According to ML-DFT-r2SCAN, the (001) surface of Ca3BaO4 (C2/m) has a surface energy γ of 0.63 J/m².
According to ML-r2SCAN+rVV10, the (01-12) surface plane of trigonal SbInSe3 (No. 156) has a surface energy γ of 0.38 J/m².
At the ML-DFT-r2SCAN level, the (20-1) surface plane of monoclinic gadolinium yttrium boride GdYB2 (No. 11) shows a surface energy γ of 1.02 J/m².
According to ML-DFT-r2SCAN, the (21-1) surface of La(NO3)3 (P21/c) has a surface energy γ of 0.20 J/m².